Estimates, from a fitted model

For each compound: ML-estimated elastic stiffness constant C12 [GPa]; ML-estimated Debye temperature Θ_D [K]; ML-estimated bulk modulus B [GPa]; ML-estimated formation enthalpy [eV/atom]
La-Ho compound La₀.₇Ho₀.₃, 22.6 150 31.0 -0.05
antimony(V) bromide, 6.1 110 7.8 -0.47
cubic SbAu (Pm3̄m), 68 150 77 -0.05
aluminium monosulfide, 31.4 320 31.9 -1.2
cubic rubidium sodium indium bromide Rb₂NaInBr₆ (Fm3̄m), 11.7 150 17.6 -1.6
lithium aluminum disulfide, 31.7 420 50 -1.5
neodymium antimonide Nd₄Sb₅, 36.3 230 65 -1.2
Te0.96S0.04, 8.9 150 19.7 -0.01
Ti-V compound Ti₀.₅₁V₀.₄₉, 103 270 121 -0.02
magnesium iridium chloride MgIrCl₆, 8.1 190 16.2 -1.1
cobalt boride Co₃B₂, 168 590 251 -0.27
HgYbCs₂I₄Br₃, 8.9 97 12.9 -1.5
cubic barium magnesium niobium oxide BaMg₀.₁₁Nb₀.₈₉O₃ (Pm3̄m), 98 480 156 -3.1
Ag-Co-Ni compound AgCoNi, 112 310 143 0.14
hexagonal zirconium phosphide Zr₀.₉₄P₀.₀₆ (P6₃/mmc), 72 280 97 -0.27
Si₀.₆Ir₀.₄, 143 360 207 -0.60